ML-DFT (PBEsol) gives monoclinic Zn$_3$Fe$_6$Cu [C2/m, #12] a bulk resistivity at room temperature of 13.6 uOhm cm.
ML-r²SCAN+rVV10 predicts that the (221) surface of Al3Au [Pm-3n] has a surface formation energy of 1.19 J/m2.